Surrogate-model predictions

Compound & Method & Remark & Result \\
\hline
cubic SiC$_{2}$N$_{4}$(100)/rock-salt CdO(100) junction & ML-r²SCAN+rVV10 & - & ideal work of separation (W$_{sep}$) 1.29 J m⁻² \\
orthorhombic ScGe$_{2}$(021)/cubic CdS(110) junction & ML-r²SCAN+rVV10 & this method failed a lab check: work of separation & ideal work of separation (W$_{sep}$) 0.98 J m⁻² \\
R-3 Mo3Te4(01-12) on Pm-3m LuPd(100) & ML-r²SCAN+rVV10 & - & ideal work of separation (W$_{sep}$) 1.95 J m⁻² \\
hexagonal NiAs(10$\bar{1}$0)/orthorhombic RuSb$_{2}$(110) junction & ML-r²SCAN+rVV10 & this method failed a lab check: work of separation & ideal work of separation (W$_{sep}$) 1.42 J m⁻² \\
TiSi$_{2}$(010) [Fddd]/fcc Ag(100) junction & ML-r²SCAN+rVV10 & - & ideal work of separation (W$_{sep}$) 2.02 J m⁻² \\
chalcopyrite CaGeN$_{2}$(100)/CdSb-type ZnAs(001) junction & ML-r²SCAN+rVV10 & - & ideal work of separation (W$_{sep}$) 1.62 J m⁻² \\
hexagonal SrPd$_{5}$(0001)/tetragonal TaO$_{2}$(110) junction & ML-r²SCAN+rVV10 & - & ideal work of separation (W$_{sep}$) 1.92 J m⁻² \\
rock-salt PaAs(100)/tetragonal Sr$_{3}$Ti$_{2}$O$_{7}$(001) junction & ML-r²SCAN+rVV10 & this method failed a lab check: work of separation & ideal work of separation (W$_{sep}$) 2.1 J m⁻² \\
tetragonal CoPt(100)/tetragonal Co$_{2}$B(211) junction & ML-r²SCAN+rVV10 & - & ideal work of separation (W$_{sep}$) 4.27 J m⁻² \\
hexagonal Mg(0001)/D03 LaMg$_{3}$(111) junction & ML-r²SCAN+rVV10 & - & ideal work of separation (W$_{sep}$) 1.53 J m⁻² \\
Pd(001)/CoSi(001) (FeSi type) stack & ML-r²SCAN+rVV10 & this method has passed no lab check, and failed one on pairs that react & separation work 3.87 J m⁻² \\
P63/mmc PtSb(10-10) on F-43m CdS(100) & ML-r²SCAN+rVV10 & this method failed a lab check: work of separation & ideal work of separation (W$_{sep}$) 0.57 J m⁻² \\
Cu$_{3}$Au(111)/HfC(110) (rock salt type) stack & ML-r²SCAN+rVV10 & this method has passed no lab check, and failed one on pairs that react & separation work 3.64 J m⁻² \\
C15 YPt$_{2}$(110)/hexagonal GaN(10$\bar{1}$0) junction & ML-r²SCAN+rVV10 & this method failed a lab check: work of separation & ideal work of separation (W$_{sep}$) 2.38 J m⁻² \\
rhombohedral BiFeO$_{3}$(11$\bar{2}$0)/cubic PbTe(110) junction & ML-r²SCAN+rVV10 & - & ideal work of separation (W$_{sep}$) 0.7 J m⁻² \\
tetragonal Fe$_{2}$B(101)/1T'-MoTe$_{2}$(001) junction & ML-r²SCAN+rVV10 & - & ideal work of separation (W$_{sep}$) 1.15 J m⁻² \\
tetragonal AgInSe$_{2}$(101)/half-Heusler HoAuSn(110) junction & ML-r²SCAN+rVV10 & - & ideal work of separation (W$_{sep}$) 1.42 J m⁻² \\
rhombohedral BiFeO$_{3}$(11$\bar{2}$0)/cubic KZnF$_{3}$(110) junction & ML-r²SCAN+rVV10 & - & ideal work of separation (W$_{sep}$) 1.73 J m⁻² \\
cubic Li$_{2}$Te(110)/half-Heusler ThNiSn(110) junction & ML-r²SCAN+rVV10 & - & ideal work of separation (W$_{sep}$) 1.12 J m⁻² \\
TaN(10$\bar{1}$0) [P$\bar{6}$2m]/L12 NbIr$_{3}$(100) junction & ML-r²SCAN+rVV10 & - & ideal work of separation (W$_{sep}$) 4.62 J m⁻² \\
orthorhombic Cu$_{3}$Ge(001)/tetragonal BaNb$_{4}$O$_{6}$(001) junction & ML-r²SCAN+rVV10 & - & ideal work of separation (W$_{sep}$) 1.33 J m⁻² \\
P42/n Hf3Ge(100) on P63/mmc Ti(0001) & ML-r²SCAN+rVV10 & - & ideal work of separation (W$_{sep}$) 3.89 J m⁻² \\
orthorhombic BaNb$_{2}$O$_{6}$(010)/orthorhombic Sr$_{2}$Ge(001) junction & ML-r²SCAN+rVV10 & - & ideal work of separation (W$_{sep}$) 1.17 J m⁻² \\
hexagonal Nb$_{5}$N$_{6}$(0001)/CsCl-type TbZn(111) junction & ML-r²SCAN+rVV10 & - & ideal work of separation (W$_{sep}$) 3.67 J m⁻² \\